Cs₂SrCaCl₆ (Fm3̄m)
functional: ML-r²SCAN+rVV10 shifted to the HSE06 gap
lowest photon energy with direct absorption coefficient α_dir ≥ 10 μm⁻¹: 7.4 eV

Rb4BiInO6 (C2)
functional: ML-r²SCAN shifted to the HSE06 gap
lowest photon energy with direct absorption coefficient α_dir ≥ 10 μm⁻¹: 3.6 eV

Rb2SrSnCl6 (R3)
functional: ML-r²SCAN+rVV10 shifted to the HSE06 gap
lowest photon energy with direct absorption coefficient α_dir ≥ 10 μm⁻¹: 4.6 eV

AmN₂F₅ (Immm)
functional: ML-r²SCAN+rVV10 shifted to the HSE06 gap
lowest photon energy with direct absorption coefficient α_dir ≥ 10 μm⁻¹: 5.3 eV

Na14ZnCd4O3F20 (P21)
functional: ML-r²SCAN shifted to the HSE06 gap
lowest photon energy with direct absorption coefficient α_dir ≥ 10 μm⁻¹: 5.2 eV

CsAcHfO₄ (P2/m)
functional: ML-r²SCAN shifted to the HSE06 gap
lowest photon energy with direct absorption coefficient α_dir ≥ 10 μm⁻¹: 6.1 eV

Cu₂MnWO₆ (I2₁2₁2₁)
functional: ML-r²SCAN+U shifted to the HSE06 gap
lowest photon energy with direct absorption coefficient α_dir ≥ 10 μm⁻¹: 2.4 eV

RbAl(SO4)2 (C2/m)
functional: ML-r²SCAN shifted to the HSE06 gap
lowest photon energy with direct absorption coefficient α_dir ≥ 10 μm⁻¹: 9.4 eV

Cs2Pb2S3 (C2/c)
functional: ML-r²SCAN+rVV10 shifted to the HSE06 gap
lowest photon energy with direct absorption coefficient α_dir ≥ 10 μm⁻¹: 3.0 eV

C₁₈H₉N₅ (P1̄)
functional: ML-r²SCAN shifted to the HSE06 gap + SOC
lowest photon energy with direct absorption coefficient α_dir ≥ 10 μm⁻¹: 2.2 eV

AuCo(PO₄)₂ (R3̄)
functional: ML-r²SCAN+U shifted to the HSE06 gap
lowest photon energy with direct absorption coefficient α_dir ≥ 10 μm⁻¹: 2.6 eV

CsLiCaS2 (Cmme)
functional: ML-r²SCAN+rVV10 shifted to the HSE06 gap
lowest photon energy with direct absorption coefficient α_dir ≥ 10 μm⁻¹: 4.7 eV

SrCuMgF6 (P-31c)
functional: ML-r²SCAN shifted to the HSE06 gap
lowest photon energy with direct absorption coefficient α_dir ≥ 10 μm⁻¹: 7.8 eV

Rb2NaRhH6 (I4/mmm)
functional: ML-r²SCAN+U shifted to the HSE06 gap
lowest photon energy with direct absorption coefficient α_dir ≥ 10 μm⁻¹: 5.3 eV

FeSc2PbO6 (C2/m)
functional: ML-r²SCAN+U shifted to the HSE06 gap
lowest photon energy with direct absorption coefficient α_dir ≥ 10 μm⁻¹: 2.3 eV

Sb₂CdF₁₂ (P1̄)
functional: ML-r²SCAN+rVV10 shifted to the HSE06 gap
lowest photon energy with direct absorption coefficient α_dir ≥ 10 μm⁻¹: 7.3 eV